Estimated by a model fitted to DFT

4H-silicon carbide, Fe_C–Be_Si complex | ML-DFT-HSE06 | binding energy E_b for neutral pair from neutral constituents (positive = bound) 4.45 eV